Neural-network predictions for possibly hypothetical materials (not calculations).

When InTaCl6 in R-3m, no. 166 is calculated with ML-r2SCAN+rVV10 (remark: without LO-TO splitting), the ω_max(Γ) is 356 cm⁻¹.
We ran ML-HSE06 hybrid DFT on LaNi3AlTi3O12 in R-3, no. 148 (remark: without LO-TO splitting) and found that its ω_max(Γ) is 807 cm⁻¹.
We ran ML-r2SCAN meta-GGA on La2Th2O7 in C2/m (remark: without LO-TO splitting) and found that its ω_max(Γ) is 616 cm⁻¹.
When Ca3NpAl6Cd2O17 in Pma2, no. 28 is calculated with ML-r2SCAN meta-GGA (remark: without LO-TO splitting), the ω_max(Γ) is 867 cm⁻¹.